rhombohedral Na4Ce3PuS8 (sodium cerium plutonium sulfide) (space group R-3m, no. 166)
functional: ML-r2SCAN meta-GGA
directionally averaged lattice thermal conductivity κ_l at 300 K for a monoisotopic composition (Peierls–Boltzmann equation, r2SCAN): 2.63 W m-1 K-1

triclinic Sr2Zn7F18 (strontium zinc fluoride) (space group P-1, no. 2)
functional: ML-r2SCAN meta-GGA
directionally averaged lattice thermal conductivity κ_l at 300 K for a monoisotopic composition (Peierls–Boltzmann equation, r2SCAN): 1.75 W m-1 K-1